Machine-learning estimates, not calculations

Crystal	Space group	Case	Method	Remark	Result
hexagonal BN	-	substitutional Be on the B site as a nearest neighbour of one Nb atom in place of a host B atom	ML-HSE06	-	energy lowering upon pairing, Be_B(-1) + Nb_B(+1) → Be_B–Nb_B(0) 1.33 eV
wurtzite GaN	P63mc	Si_N-Zr_Ga complex	ML-estimated HSE06	-	energy lowering upon pairing, Si_N(-1) + Zr_Ga(+1) → Si_N–Zr_Ga(0) 0.45 eV
alpha-Al2O3	R-3c	interstitial vanadium complexed with N replacing O	ML-predicted HSE06	shallow levels aren't counted	transition level above valence band (+4/+3) 0.4 eV
InGaZnO4	P2/m	In atom at an interstitial site beside Al on the Ga site, an ordered alloy	ML-predicted HSE06	-	binding energy associated with Al_Ga(0) + In_i(+3) → Al_Ga–In_i(+3) 0.35 eV
zinc-blende CdTe	-	Br substituting for Te directly beside As substituting for Cd	ML-predicted HSE06	-	pair binding energy (As_Cd(+1) + Br_Te(+1) → As_Cd–Br_Te(+2)) 0.08 eV
polar orthorhombic HfO2	-	Y on the Hf site beside Ag substituting for Hf	surrogate HSE06	shallow levels aren't counted	energy of the -3/-4 transition above the valence band top 2.07 eV
germanium	-	Al on Ge's site next to interstitial Fe	surrogate HSE06	shallow levels aren't counted	energy of the +1/0 transition above the valence band top 0.04 eV
4H-SiC	-	Be atom at an interstitial site next to an extra, interstitial Mn atom	ML-estimated HSE06	-	binding energy for E_F pinned at the valence band's top -1.48 eV